Estimated by a model fitted to DFT

| Crystal | Functional | Remark | Result |
|---|---|---|---|
| Pm-3n Nb3Sn(111) on P42/nmc HfO2(101) | ML-predicted r²SCAN+rVV10 | this method failed a lab check: work of separation | work of separation (WoS) 1.79 J/m2 |
| P-62m Pd2Si(10-10) on Pm-3n Nb3Ge(111) | ML-predicted r²SCAN+rVV10 | - | work of separation (WoS) 4.05 J/m2 |
| Co2FeAl(110)/NiAl(110) junction | ML-predicted r²SCAN+rVV10 | - | work of separation (WoS) 4.64 J/m2 |
| Au(111)/NbSi2(10-10) junction | ML-predicted r²SCAN+rVV10 | - | work of separation (WoS) 2.61 J/m2 |
| Au(111)/MgTi2O5(001) junction | ML-predicted r²SCAN+rVV10 | this method failed a lab check: work of separation | work of separation (WoS) 0.73 J/m2 |
| Ag(001)/NiSi2(111) interface | ML-predicted r²SCAN+rVV10 | this method has passed no lab check, and failed one on pairs that react | interfacial cleavage energy 2.08 J/m2 |
| I4/mmm Rb2HgO2(101) on Fm-3m Li2Te(111) | ML-predicted r²SCAN+rVV10 | - | work of separation (WoS) 0.63 J/m2 |
| Pm-3m K3OI(110) on R-3c InF3(01-12) | ML-predicted r²SCAN+rVV10 | - | work of separation (WoS) 0.56 J/m2 |
| ScB2(0001)/CuAu3(111) junction | ML-predicted r²SCAN+rVV10 | - | work of separation (WoS) 3.62 J/m2 |
| Pm-3n Nb3Pt(100) on Fdd2 Sr3As4(110) | ML-predicted r²SCAN+rVV10 | this method failed a lab check: work of separation | work of separation (WoS) 2.78 J/m2 |
| Ti(0001)/TaN-terminated tungsten carbide-structured TaN(10−11) interface | ML-predicted r²SCAN+rVV10 | this method has passed no lab check, and failed one on pairs that react | interfacial cleavage energy 4.89 J/m2 |
| SrNbO3(010)/Sr2Ge(001) junction | ML-predicted r²SCAN+rVV10 | this method failed a lab check: work of separation | work of separation (WoS) 1.49 J/m2 |
| Pnma YCuS2(100) on Pmn21 Cu2MgSiSe4(010) | ML-predicted r²SCAN+rVV10 | - | work of separation (WoS) 0.71 J/m2 |
| PtCoO2(11-20)/Ba2HfS4(001) junction | ML-predicted r²SCAN+rVV10 | this method failed a lab check: work of separation | work of separation (WoS) 1.32 J/m2 |
| Na(110)/Cs2O(0001) junction | ML-predicted r²SCAN+rVV10 | this method failed a lab check: work of separation | work of separation (WoS) 0.16 J/m2 |
| Hf3Te2(001)/Ni3C(01-12) junction | ML-predicted r²SCAN+rVV10 | - | work of separation (WoS) 1.53 J/m2 |